Output of a DFT surrogate for materials that may not exist (not first-principles results):

With ML-DFT-r2SCAN, we obtain for ZrCaLaSbO6 [P-1] a hydrostatic bulk modulus of 134 GPa.

With ML-DFT-r2SCAN, we obtain for Fe(BrO3)3 [P63] a hydrostatic bulk modulus of 23 GPa.